According to ML-r2SCAN+rVV10 with HSE06 band edges, tetragonal InGaSb<sub>2</sub>(100) [zincblende (110)] grown on rhombohedral RbTbS<sub>2</sub>(0001) (remark: 4f levels left out) has a valence band lineup (InGaSb<sub>2</sub> measured from RbTbS<sub>2</sub>) of -0.11 eV.
At the ML-r2SCAN+rVV10 with HSE06 band edges level, rhombohedral Ba<sub>2</sub>NF(01-12) grown on cubic BaSnO<sub>3</sub>(110), fit 2 shows a valence band lineup (Ba<sub>2</sub>NF measured from BaSnO<sub>3</sub>) of 2.67 eV.
At the ML-r2SCAN+rVV10 with HSE06 band edges level, cubic BeSe(110) grown on tetragonal BiOI(001) shows a valence band lineup (BeSe measured from BiOI) of 0.62 eV.
According to ML-r2SCAN+rVV10 with HSE06 band edges, cubic SnTe(100) grown on orthorhombic YBO<sub>3</sub>(100) has a valence band lineup (SnTe measured from YBO<sub>3</sub>) of 4.14 eV.
According to ML-r2SCAN+rVV10 with HSE06 band edges, R-3c IrF3(10-14) on P3221 SiO2(01-11) has a valence band lineup (IrF<sub>3</sub> measured from SiO<sub>2</sub>) of 2.41 eV.
According to ML-r2SCAN+rVV10 with HSE06 band edges, cubic SnTe(100) grown on trigonal HfS<sub>2</sub>(0001) has a valence band lineup (SnTe measured from HfS<sub>2</sub>) of 1.85 eV.
At the ML-r2SCAN+rVV10 with HSE06 band edges level, tetragonal ZnF<sub>2</sub>(100) grown on orthorhombic PdS<sub>2</sub>(001) shows a valence band lineup (ZnF<sub>2</sub> measured from PdS<sub>2</sub>) of -4.59 eV.
According to ML-r2SCAN+rVV10 with HSE06 band edges, orthorhombic CsS(101) grown on orthorhombic YF<sub>3</sub>(010) has a valence band lineup (CsS measured from YF<sub>3</sub>) of 5.92 eV.
According to ML-r2SCAN+rVV10 with HSE06 band edges, Pnma CaTiO3(100) on P-4m2 AlInP2(001) [zincblende (100)] has a valence band lineup (CaTiO<sub>3</sub> measured from AlInP<sub>2</sub>) of -3.03 eV.
At the ML-r2SCAN+rVV10 with HSE06 band edges level, monoclinic HfSe<sub>3</sub>(001) grown on cubic TbNiSb(110) (remark: 4f levels left out) shows a valence band lineup (HfSe<sub>3</sub> measured from TbNiSb) of -0.49 eV.
According to ML-r2SCAN+rVV10 with HSE06 band edges, Pnma Mg2SiO4(101) on Pmc21 ScAlN2(110) [wurtzite (10-10)], fit 2 has a valence band lineup (Mg<sub>2</sub>SiO<sub>4</sub> measured from ScAlN<sub>2</sub>) of -2.05 eV.
At the ML-r2SCAN+rVV10 with HSE06 band edges level, P63mc ZnO(11-20) on Pm-3m SrTiO3(100), fit 2 shows a valence band lineup (ZnO measured from SrTiO<sub>3</sub>) of 0.07 eV.